Estimates for ideal, clean interfaces

ML-estimated r2SCAN+rVV10 run on Cu3Al(001)/As2Te3(100) (remark: this method failed a lab check: work of separation) finished: work of separation = 1 J/m²